* SnAgYSe3 (P2_1/m): ML-r2SCAN+rVV10 estimated least direct gap with spin-orbit coupling 1.48 eV
* Ba6N2Te3 (I4/mmm): ML-r2SCAN+rVV10 estimated least direct gap with spin-orbit coupling 0.74 eV
* Cs2CuP (Cmcm): ML-r2SCAN+rVV10 estimated least direct gap with spin-orbit coupling 1.00 eV
* GaScAg2Te2Se2 (C2): ML-HSE06 estimated least direct gap with spin-orbit coupling 1.94 eV